Estimates, from a fitted model

ML-estimated hardness [GPa]
Fe0.89Ni0.11As is 8.3
GeTeO4 is 4.78
ErDyNi4 is 4.81
Ca3Ru2S0.2O6.8 is 8.6
intermetallic Ba2Fe17 (space group P63/mmc, #194) is 5.5
Ga0.96Al0.04N (gallium aluminum nitride) is 16.0
intermetallic Gd5Os3 (space group P63/mcm, #193) is 3.43
PdPtGe2 (palladium platinum germanide) is 3.10